Estimated by a model fitted to DFT

According to ML-predicted r2SCAN+rVV10, Mn5Si3-type Y₅Si₃(101̄0) with a tetragonal WB(112) overlayer has an interface separation energy of 3.4 J m⁻².

At the ML-predicted r2SCAN+rVV10 level, Ir(111) on Si3N4(10−10) (α-silicon nitride structure) (remark: this method failed its lab check) shows a work of interfacial separation per unit area of 2.6 J m⁻².

According to ML-predicted r2SCAN+rVV10, tetragonal AgGaSe₂(101) with a tetragonal Ba₂PbO₄(001) overlayer has an interface separation energy of 0.5 J m⁻².

At the ML-predicted r2SCAN+rVV10 level, monoclinic HfZrO₄(001) [ferroelectric hafnia (100)] with an orthorhombic FeSe₂(010) overlayer shows an interface separation energy of 0.8 J m⁻².